Estimated by a model fitted to DFT

formula  system  functional  result
C  Lu interstitial carrying total charge +3, diamond-cubic  ML-predicted r2SCAN  migration enthalpy 2.79 eV
bixbyite In2O3  Zn at a site normally held by In adjacent to substitutional Re on the In site  ML-predicted HSE06  pair binding energy (Re_In(+2) + Zn_In(-1) → Re_In–Zn_In(+1)) 0.98 eV